ML-r2SCAN+rVV10 with HSE06 band edges predicts that the NiAl (110)/BaO (001) (rock salt structure) interface has an n-type barrier height of 0.83 eV.

ML-r2SCAN+rVV10 with HSE06 band edges predicts that the Mo (110)/CaSnO3 (001) (orthorhombic perovskite structure) interface has an n-type barrier height of 0.17 eV.

ML-r2SCAN+rVV10 with HSE06 band edges gives the RuAl (110)/AlF3 (11−20) (rhombohedral trifluoride structure) interface an n-type barrier height of 2.05 eV.

ML-r2SCAN+rVV10 with HSE06 band edges predicts that the Na (110)/LiNbO3 (11−20) (lithium niobate structure) interface has an n-type barrier height of 0.30 eV.